Surrogate-model predictions

Compound  Method  Remark  Work of separation W<sub>sep</sub> [J/m²]
P63/mmc Pm(0001) on Im-3m Mo(111)  ML-r2SCAN+rVV10  -  3.26
mullite-type Bi<sub>2</sub>Al<sub>4</sub>O<sub>9</sub>(010)/trigonal germanium dioxide (10-10) stack  ML-r2SCAN+rVV10  -  0.94
orthorhombic iridium monosilicide (010)/cubic cesium fluoride (110) stack  ML-r2SCAN+rVV10  this method failed a lab check: work of separation  1
cubic barium selenide (100)/tetragonal cadmium diarsenide (110) stack  ML-r2SCAN+rVV10  -  0.77